Neural-network predictions for possibly hypothetical materials (not first-principles results).

## gold containing dissolved palladium at 550 kelvin
ML-r²SCAN results
GB segregation free energy: -0.06 eV

## Fm-3m TiC(100) on Fm-3m LiI(100)
ML-r2SCAN+rVV10 with HSE06 band edges results
remark: this method failed a lab check
Schottky barrier to the conduction band: 3.40 eV

## ZnInGa4Pt6 in P21/m
ML-PBEsol results
ρ(300 K): 12.5 uOhm cm

## Y5SbPo5 in C2/m, (10-1) surface
ML-r2SCAN+rVV10 results
WF: 3.59 eV

## LiLuO$_{2}$ in R$\bar{3}$m
ML-r²SCAN results
r2SCAN electronic dielectric constant: 3.61

## junction between PbGeO$_{3}$ and LaSc$_{0.75}$Ga$_{0.25}$O$_{3}$, (001) orientation, at the in-plane lattice constant of Na$_{0.5}$Ag$_{0.5}$SbO$_{3}$
an ML model of a dielectric-dependent hybrid with spin–orbit coupling results
remark: this method failed a lab check
ΔE$_{v}$ (first layer relative to the second layer): 0.67 eV

## amorphous Al62Si33Y5 oxide
ML-r²SCAN results
remark: a learned potential made the glass
E$_{form}$: -3.08 eV per atom

## Ni$_{3}$P(101) grown on CaO$_{2}$(001)
ML-r2SCAN+rVV10 results
remark: this method failed a lab check
work of interfacial separation: 2.66 J m⁻²

## Co$_{2}$AgC in P$\bar{3}$m1, (0001) surface
ML-r²SCAN results
WF: 4.22 eV

## GaAlSb2 in P21/c
ML-r²SCAN results
electronic contribution to the dielectric constant: 12.7

## K$_{2}$GdAg$_{2}$Cl$_{11}$ in Pccm
ML-r2SCAN+rVV10 results
incompressibility: 18.6 GPa

## amorphous Co38As32S30
ML-r2SCAN+rVV10 results
remark: a learned potential made the glass
elastic modulus: 73 GPa

## GeY$_{2}$Te$_{3}$ in Immm
ML-r2SCAN+rVV10 results
predicted band gap: 0.00 eV

## silver-germanium-tellurium glass (17 at.% Ag, 35 at.% Ge and 48 at.% Te)
ML-r2SCAN+rVV10 results
remark: a learned potential made the glass
mass per unit volume: 6.12 g/cm^3

## amorphous Nb57La23Al20 oxide
ML-r2SCAN+rVV10 results
remark: a learned potential made the glass
elastic modulus: 83 GPa

## Mg2Zn2N2IBr in Pbca
ML-HSE06 results
predicted band gap: 3.33 eV

## RbBaMgIO6 in F-43m
ML-r²SCAN results
r2SCAN electronic dielectric constant: 3.62

## K$_{2}$AuPO$_{4}$ in C2/m
ML-r²SCAN results
static dielectric constant κ: 6.37

## La$_{4}$Bi$_{3}$Te in I4/mmm
ML-r2SCAN+rVV10 results
rigidity modulus: 31.4 GPa

## Cs$_{6}$SeCl$_{4}$ in R$\bar{3}$c, (01$\bar{1}$2) surface
ML-r2SCAN+rVV10 results
surface energy σ: 0.23 J m⁻²

## ordered Hf$_{0.8}$Zr$_{0.2}$N in R$\bar{3}$m, neutral missing N atom, under nitrogen-rich conditions
ML-r²SCAN results
formation enthalpy: 3.09 eV

## Sr$_{16}$RuV$_{7}$O$_{32}$ in C2/m
ML-r2SCAN+U results
predicted band gap: 0.38 eV

## Y$_{3}$Ni$_{4}$Pd$_{8}$Au$_{3}$ in F$\bar{4}$3m
ML-r²SCAN results
formation energy: -0.49 eV per atom

## germanium-selenium-sulfur glass (34 at.% Ge, 53 at.% Se and 13 at.% S)
ML-r2SCAN+rVV10 results
remark: a learned potential made the glass
E$_{form}$: -0.20 eV per atom

## Al32Zn7HgP32S8 in P1, temperature: 300
ML-r2SCAN+rVV10 results
isotopically pure average lattice thermal conductivity at 300 K (r2SCAN, BTE): 11.4 W/m-K

## amorphous Ni82Al18 oxide
ML-r2SCAN+rVV10 results
remark: a learned potential made the glass
E$_{form}$: -1.83 eV per atom

## NiPt3Cu2 in P4/mmm
ML-r²SCAN results
plasma energy: 6.32 eV

## CaCuPtO$_{4}$ in Cmcm
ML-r2SCAN+U results
incompressibility: 141 GPa

## Ti$_{3}$In$_{5}$Ru$_{2}$Rh$_{10}$ in P4/mmm, (110) surface
ML-r2SCAN+rVV10 results
WF: 4.58 eV

## largely disordered Rh$_{3}$Y/amorphous HfO$_{2}$ interface
ML-r²SCAN results
remark: a learned potential made the glass
rigid work of separation: 3.54 J m⁻²

## Pb6Cu2S7 in R-3
ML-HSE06 results
predicted band gap: 1.31 eV

## BaAlO(BO3) in Cccm
ML-r²SCAN results
effective mass of a hole (m*$_{h}$): 4.1 m_0